Predictions of a model fitted to DFT.

crystal, symmetry, theory, bulk modulus B0 [GPa]
CdIn3SbPbSe4S, P-1, ML-r2SCAN+rVV10, 41.7
cesium hafnium tantalum nitride CsHfTa₂N₄, P3̄m1, ML-PBEsol, 188